1. EuMg₂Bi₂ (P3̄m1): ML-r2SCAN+rVV10 CBM effective mass 0.32 mₑ
2. Ag(C₆H₄N₂)₂(NO₃) (C2): ML-r2SCAN+rVV10 CBM effective mass 5.0 mₑ
3. NaVN₂ (R32): ML-r²SCAN CBM effective mass 0.98 mₑ
4. Ba₂Sr₂As₂O (I4/mmm): ML-r2SCAN+rVV10 CBM effective mass 0.263 mₑ
5. Na₂CdSi₂S₆ (Cc): ML-r2SCAN, without spin-orbit coupling, over all directions CBM effective mass 0.49 mₑ
6. BiB3O6 (Pna21): ML-r²SCAN CBM effective mass 1.63 mₑ
7. HfZr₂SnO₈ (P2): ML-r²SCAN CBM effective mass 1.41 mₑ
8. K₂CrSnPdF₁₁ (Cc): ML-r2SCAN+U CBM effective mass 10.0 mₑ